Learned estimates of DFT results for materials that may not exist (not first-principles results)

## Ni3(PO4)2 (P-1, triclinic), (11-1) surface plane, from the bulk band edges
ML-HSE06 results
IP: 8.57 eV

## 3C-SiC(001)/TaPt3 interface
ML-r2SCAN results
specific interfacial energy: 1.19 J m⁻²